# Predictions of a model fitted to DFT for materials that may not exist (not simulated directly)

non-crystalline Si₂₄.₇Sn₈.₇O₆₆.₇ was studied in ML-r2SCAN (remark: a learned potential made the glass), where its static dielectric constant equals 5.55.
Within ML-r2SCAN on a learned potential's paths, vacancy-mediated niobium self-diffusion in Nb₃Ge (space group Pm3̄n) (path: the easiest) is found to have a migration barrier of 0.57 eV.